Machine-learning estimates, not calculations

surrogate HSE06 gives a Cd–Te defect pair (Cd_{Ge}–Te_{Ge}) in Ge-I a binding energy (positive if they attract) (Fermi level at the conduction band's bottom) of 1.47 eV.

ML-HSE06 predicts that a Ge–W defect pair (Ge_{Al}–W_{Al}) in α-Al₂O₃ (remark: shallow levels aren't counted) has a transition level below conduction band (-3/-4) of 0.19 eV.